Approximate values from a learned model for known or invented materials:

Calculations on LaGa2 on GaAs(100) with ML-DFT (r2SCAN) yield an interface energy of 0.08 J/m². With ML-DFT (r2SCAN), we obtain for CaSi2 on O-terminated diamond(111) an interface energy of -6.27 J/m². With ML-DFT (r2SCAN), we obtain for VSb2 on GaP(100) an interface energy of 0.89 J/m². Calculations on CrB on Ge(110) with ML-DFT (r2SCAN) yield an interface energy of 1.95 J/m². With ML-DFT (r2SCAN), we obtain for CoGa3 on In2AsP(001) an interface energy of 0.75 J/m². With ML-DFT (r2SCAN), we obtain for Ti3Pd5 on CdSe(10-10) an interface energy of 0.26 J/m². Calculations on RhSn2 on Si(100) with ML-DFT (r2SCAN) yield an interface energy of 0.70 J/m². Calculations on Cr3B4 on Si(100), with segregated F with ML-DFT (r2SCAN) yield an interface energy of 0.77 J/m². With ML-DFT (r2SCAN), we obtain for CoGa on GaN(000-1) an interface energy of 1.32 J/m². Calculations on MgY on Ge(001) with ML-DFT (r2SCAN) yield an interface energy of -1.75 J/m². With ML-DFT (r2SCAN), we obtain for NbB2 on CdTe(001) an interface energy of 1.25 J/m². Calculations on PdSn on ZnS(110) with ML-DFT (r2SCAN) yield an interface energy of 1.12 J/m². With ML-DFT (r2SCAN), we obtain for YGa2 on BP(110) an interface energy of 1.20 J/m². With ML-DFT (r2SCAN), we obtain for MgCu2 on InP(110) an interface energy of 0.42 J/m². With ML-DFT (r2SCAN), we obtain for Ir2Si on CdZnTe2(001) an interface energy of 1.19 J/m². Calculations on CaAu5 on ZnO(10-10) with ML-DFT (r2SCAN) yield an interface energy of -0.47 J/m².